Approximate values from a learned model for possibly hypothetical materials (not first-principles results).

AlAs(100) (F-43m)/Li<sub>3</sub>As(10-11) (P6<sub>3</sub>/mmc) heterojunction / ML-r2SCAN+rVV10 with HSE06 band edges / E<sub>v</sub>(AlAs) - E<sub>v</sub>(Li<sub>3</sub>As): -0.27 eV